- Sr3V2O8 (R-3m): ML-r²SCANh electronic permittivity 3.5
- In2LiAsTe2 (P-4m2): ML-r²SCAN electronic permittivity 8
- KVBr6 (potassium vanadium bromide) (P21/c): ML-r²SCAN electronic permittivity by r2SCAN 7.2
- Ba2Mg7H18 (barium magnesium hydride) (P-1): ML-HSE06 electronic permittivity 3.9
- Sr2CaAlO4F (Fmmm): ML-r²SCAN electronic permittivity 3.2
- Ba2Cu2TeSF2 (P4mm): ML-HSE06 electronic permittivity 5.2
- CrGeWO6 (P42nm): ML-r²SCAN+U and HSE06 electronic permittivity 5.4
- SrHfB2O6 (R-3c): ML-r²SCAN electronic permittivity 3.1
- FeTaO4 (iron(III) tantalate) (I41md): ML-r²SCANh electronic permittivity 5.5
- ScO3 (I-43d): ML-r²SCAN and PBEsol electronic permittivity 4.7
- CuC2O2N2H10Br2 (P-1): ML-r²SCAN+rVV10 and HSE06 electronic permittivity 3.0
- GaHgAsS (R3m): ML-r²SCAN electronic permittivity by r2SCAN 11